Properties predicted by machine learning for materials that may not exist (not calculations):

BaAlH5 [No. 14]
functional: ML-r2SCAN meta-GGA
lattice contribution to the permittivity ε_latt: 8.3